Compound  Theory  Density [g/cm³]
amorphous Si47Al36Ta12Ti5 oxide  an ML model of a learned potential  3.04